Predictions of a model fitted to DFT for materials that may not exist (not simulated directly):

Formula	Space group	Theory	Debye temperature [K]
Co3In3TiLa6C11	P4/mmm	ML-r2SCAN	395
Bi4Sc4Sr3	Immm	ML-r2SCAN	211
AgNaO	I4/mmm	ML-r2SCAN	266
Au3W8Pt2Sn5Re12	I4/m	ML-r2SCAN	289
MgHfAgAu	F-43m	ML-r2SCAN	237
Zn2Ga10Co5Pt3	Pm	ML-r2SCAN	326
Mo3GaTm3O12F4	P21/c	ML-r2SCAN	437
InPt6Hf	Fm-3m	ML-r2SCAN	283
Cr2Co2O7	C2/c	ML-r²SCAN+U	520
Ba3MnHf2O9	P-3m1	ML-r²SCAN+U	521
In3Y6B2O8	P1	ML-r2SCAN	384
Au4Cr2S10O5	Cmcm	ML-r²SCAN+U	183
CuMoFe	P4/nmm	ML-r2SCAN	425
Mn3Rh4Sn	I4/mmm	ML-r2SCAN	410
Ir3CaGe7	R-3c	ML-r2SCAN	367
La3Ga2Rh4	C2/m	ML-r2SCAN	194
Sr2Rh2Ga	Pbam	ML-r2SCAN	242
Al4Zr3La3Ge4	P4/mmm	ML-r2SCAN	352
ordered Hg0.4Zn0.6O	P21	ML-r²SCAN+rVV10	225
AlYCaO4	I4mm	ML-HSE06	723
Ga4Mg6Ba	P-6m2	ML-r2SCAN	343
Rh2CdGe	P4/mmm	ML-r2SCAN	317
Au2NiBr8	C2	ML-r²SCAN+U+rVV10	132
Sc2RaO4	C2/c	ML-r2SCAN	415